Surrogate-model predictions for real and hypothetical materials (not first-principles results).

With ML-r²SCAN+rVV10 with HSE06 band edges, we obtain for Ti3Al(10-10) on top of PtAs2(100) (remark: this method failed a lab check) an electron barrier of 0.29 eV.

With ML-r²SCAN, we obtain for Al1 O7 P2 Rb1 in P-1, No. 2 (absolute temperature 300 K) an isotopically pure lattice thermal conductivity of 2.46 W/(m K).

With ML-r²SCAN+rVV10, we obtain for the (10-13) surface of VNb5 in P-3m1 a surface energy of 2.68 J/m².

With ML-r²SCAN, we obtain for La1 Rh1 Si1 in Pnma, No. 62 a shear modulus of 35.5 GPa.

Calculations on Se4 Sn1 Sr1 Zn1 in Pnnm, No. 58 with ML-r²SCAN yield a predicted band gap of 1.61 eV.

With ML-r²SCAN+rVV10 with HSE06 band edges, we obtain for the Bi2MoO6(120)/MgBe2N2(0001) interface a valence offset (film less substrate) of -1.80 eV.

With ML-r²SCAN with HSE06's shift, we obtain for a-Zn–W–Nb–O (24.9 at.% Zn, 6.9 at.% W, 6.5 at.% Nb and 61.8 at.% O) (remark: a learned potential made the glass; this method failed a lab check) a predicted Tauc gap of 3.92 eV.

Calculations on amorphous Zr69Cu31 with ML-r²SCAN (remark: a learned potential made the glass; the modulus is about 15% above a fully relaxed glass's) yield a Young's modulus of 69 GPa.